Estimates, from a fitted model

Columns: ML-estimated lattice parameter a [Å]; ML-estimated enthalpy of formation [eV/atom]
tetragonal CuGaTi<sub>4</sub> (#97) = 6.7, -0.26
CsAl (P-43n) = 7.6, -0.02
cubic Gd<sub>3</sub>Ga (#225) = 6.25, -0.43
Na3Li6VO7 (R3) = 6.6, -2.16
hexagonal PrCrB<sub>4</sub> (#191) = 4.73, -0.59
tetragonal Yb<sub>5</sub>Al<sub>17</sub>Si<sub>6</sub>Bi<sub>4</sub> (#123) = 4.73, -0.33
ZnF1.92H0.08 (R-3m) = 5.58, -2.56
tetragonal PrClSe (#129) = 4.39, -2.41
cubic ErHg<sub>13</sub> (#226) = 10.3, -0.11
hexagonal Gd<sub>3</sub>MoO<sub>6</sub>Cl<sub>3</sub> (#176) = 8.9, -3.01
cubic Cu<sub>3</sub>S<sub>4</sub> (#223) = 7.9, -0.21
cubic CrAlCoGe (#225) = 5.65, -0.27
cubic ZnY<sub>2</sub>O<sub>4</sub> (#227) = 8.5, -3.32
cubic Zn<sub>0.48</sub>Cu<sub>0.52</sub>CrFeO<sub>4</sub> (#227) = 8.7, -1.87
cubic CsCdGaI<sub>6</sub> (#227) = 11.0, -0.92
tetragonal RbSbClF<sub>3</sub> (#121) = 7.1, -2.34
tetragonal MgNbPd<sub>2</sub>Sb<sub>2</sub> (#122) = 7.2, -0.58
tetragonal GdScO (#139) = 3.84, -2.22
rhombohedral Rh<sub>3</sub>Si<sub>2</sub>S<sub>2</sub> (#166) = 5.97, -0.70
Sc3CN2 (P63/mmc) = 3.44, -1.67
hexagonal CoB<sub>2</sub> (#191) = 3.20, -0.17
cubic CdCo<sub>3</sub>C (#221) = 3.76, 0.09
tetragonal Cs<sub>0.96</sub>Pd<sub>0.04</sub>ZnAs (#129) = 4.58, -0.53
hexagonal Ti<sub>0.9</sub>Ni<sub>0.1</sub>OsP (#189) = 7.1, -0.84